Machine-learned estimates follow: all values approximate what the named method would give, and none is a calculation or measurement. Some random noise has been added.

Result for the first-neighbour pair formed by an extra Ru atom between lattice sites and the S interstitial in germanium, surrogate HSE06 level, binding energy (cost of moving the two defects far apart, all species neutral): 0.9 eV.
Surrogate HSE06 | In on a host lattice site in the first coordination shell of a single Ti interstitial in Ge | neutral complex binding energy | 1.4 eV
With exchange and correlation described by surrogate HSE06, the interstitial-to-cluster binding energy for the defect in Si (Fd-3m) made by adding an extra W atom between lattice sites to a dopant-vacancy complex of composition MgV (remark: all defects neutral) is 3.05 eV.
The value we adopt for the surrogate HSE06 neutral-state binding energy of SiGe, ordered as zinc blende (the real alloy is random) containing the Ca_Si substitutional defect and substitutional La on the Ge site as nearest neighbours is about 2.5 eV.
We report the surrogate HSE06 pair binding energy for a complex of Mg at a site normally held by Si and Li on the Si sublattice at nearest-neighbour separation in SiGe (F-43m) (remark: all defects neutral) as 1.3 eV.
Estimated neutral-state binding energy for a single P atom replacing Si and Zn on a host lattice site on neighbouring sites in Si (surrogate HSE06): about 1.7 eV.
Surrogate HSE06 | germanium containing one Co atom in an interstitial position attached to a vacancy decorated with four P on adjacent substitutional sites | capture energy (drop in energy on adding one neutral interstitial to the neutral cluster) | 3.71 eV
